Machine-learning estimates, not calculations

## silicon, interstitial Co beside a C_i interstitial
ML-predicted HSE06 results
remark: shallow levels aren't counted
0/-1 transition level relative to the CBM (downward): 0.27 eV